# Learned estimates of DFT results for known or invented materials (not first-principles results)

Crystal  Space group  Theory  Imaginary dielectric function ε_2 (interband only) at 0.5 eV
Ta2CSeP  No. 156  ML-r²SCAN+rVV10  18.6
LaPtAsAl2  P4/nmm  ML-r2SCAN  40.5
YTiCd6CuNi  P4/mmm  ML-r2SCAN  66
BaMg2IrIn  P4/mmm  ML-r2SCAN  5.6